Estimates, from a fitted model

ML-estimated direct bandgap [eV]
Mg6Ag4Sn4As2Se19, 1.7
Li0.15Na1.85PdC2, 2.1
(CH3NH3)3W2Cl9 (P63/mmc, no. 194), 3.4
Zn3V2H4O10, 4.1
SrMo2As3O12, 3.2
HPdClO4, 2.9
La2CdS2C, 1.7
ZrPI, 1.2
Te4OCl6 (C2/m, no. 12), 2.2
Ti3GeO8, 4.0
Ge1.5Si3.5H8CuBrN2, 2.8
NaK2BiBr3.1I2.9, 2.9
Na3TaSn2Se6, 1.4
LiYS2 (R-3m, no. 166), 4.2
B1 tin monocarbide, 2.4
Ge3As3Ir, 1.1
Sr5PN5, 1.5
Zr9Se3N10, 2.1
Sr0.9Na0.1O2, 4.9
Li2SnHgSe4, 1.9
FeO6Y3, 3.5
Li2BiCl5, 4.3
GeO3, 4.9
Rb2PtN2, 1.7